Crystal; Symmetry; Method; Result
K2GeSe3; P21/c; ML-r2SCAN+SOC; CB spin-splitting coefficient α 0.0000 eV Å
LiIn3Pt2; R-3m; ML-DFT-r2SCAN; free-carrier plasma energy without interband screening 5.90 eV